ML estimates for real and hypothetical materials (not first-principles results):

Formula, Symmetry, System, Method, Result
GaCo2O4(110), Fd-3m, from the bulk band edges, ML-hybrid DFT (HSE06), ionization potential 6.6 eV
Ta3Ir3Bi2, C2221, -, ML-r2SCAN+rVV10, ΔEf -0.3 eV/atom